Within ML-OFR2, Hf₂SiN₃ [#139] is found to have a formation energy of -1.39 eV atom⁻¹.
Within ML-r²SCAN, barium hafnium nitride (BaHf₆N₉) [#148] is found to have a G of 49 GPa.
Within ML-r²SCAN, Ti3O [P-31c] (remark: without LO-TO splitting) is found to have an ω_max(Γ) of 506 cm⁻¹.
Within ML-r²SCAN, non-crystalline Ga₂O₃-doped ZrO₂ (8.7 mol% Ga₂O₃) (remark: a learned potential made the glass) is found to have a low-frequency dielectric constant of 22.0.